Estimates for ideal, clean interfaces

With ML-r²SCAN+rVV10, we obtain for I4/mcm Ta2Ni(211) on P63/mmc V2AlC(0001) a work of separation W_sep of 5.36 J/m^2.

Calculations on Sn(100) on YSi(111) (CrB structure) with ML-r²SCAN+rVV10 (remark: this method has passed no lab check, and failed one on pairs that react) yield a work of separation W_sep of 1.46 J/m^2.